Surrogate-model predictions

Task: estimate the estimated r2SCAN+rVV10 result for hexagonal scandium diboride (11-20) grown on tetragonal bismuth oxytelluride (112) (remark: this method failed a lab check: work of separation).
Answer: work of separation 1.82 J/m²